Properties predicted by machine learning for possibly hypothetical materials

Si3Al electrode on SiO2 by ML-r²SCAN (remark: a learned potential made the glass; this method failed a lab check) → effective work function (EWF) 3.96 eV
crystalline Tl electrode on Al2O3, with 4.5 interfacial O atoms per nm² by ML-r²SCAN (remark: a learned potential made the glass; this method failed a lab check) → effective work function (EWF) 4.92 eV
Au3Re on amorphous SiO2 by ML-r²SCAN (remark: a learned potential made the glass; this method failed a lab check) → effective work function (EWF) 4.64 eV
MoTi electrode on Al2O3, with 4.5 interfacial O atoms per nm² by ML-r²SCAN (remark: a learned potential made the glass; this method failed a lab check) → effective work function (EWF) 4.04 eV
Ga3Zn electrode on SiO2 by ML-r²SCAN (remark: a learned potential made the glass; this method failed a lab check) → effective work function (EWF) 4.14 eV
largely disordered Al3Cd electrode on ZrO2, with 7 interfacial O atoms per nm² by ML-r²SCAN (remark: a learned potential made the glass; this method failed a lab check) → effective work function (EWF) 3.52 eV
crystalline Ti3PbC4 electrode on ZrO2, with 2 interfacial O atoms per nm² by ML-r²SCAN (remark: a learned potential made the glass; this method failed a lab check) → effective work function (EWF) 3.65 eV
crystalline Ir3Al on amorphous HfO2 by ML-r²SCAN (remark: a learned potential made the glass; this method failed a lab check) → effective work function (EWF) 4.64 eV
crystalline Al3Ir electrode on Al2O3, with 2 interfacial O atoms per nm² by ML-r²SCAN (remark: a learned potential made the glass; this method failed a lab check) → effective work function (EWF) 3.70 eV
La3Au electrode on Al2O3, with 2 interfacial O atoms per nm² by ML-r²SCAN (remark: a learned potential made the glass; this method failed a lab check) → effective work function (EWF) 3.29 eV
Nb3Ti electrode on HfO2, with 2 interfacial O atoms per nm² by ML-r²SCAN (remark: a learned potential made the glass; this method failed a lab check) → effective work function (EWF) 3.76 eV
Pt3V electrode on Al2O3 by ML-r²SCAN (remark: a learned potential made the glass; this method failed a lab check) → effective work function (EWF) 5.00 eV
HfIr electrode on HfO2, with 2 interfacial O atoms per nm² by ML-r²SCAN (remark: a learned potential made the glass; this method failed a lab check) → effective work function (EWF) 3.85 eV
Pt3Y electrode on Al2O3 by ML-r²SCAN (remark: a learned potential made the glass; this method failed a lab check) → effective work function (EWF) 4.55 eV
crystalline Ru3VN4 electrode on Al2O3 by ML-r²SCAN (remark: a learned potential made the glass; this method failed a lab check) → effective work function (EWF) 4.19 eV
AuIr on amorphous SiO2 by ML-r²SCAN (remark: a learned potential made the glass; this method failed a lab check) → effective work function (EWF) 4.77 eV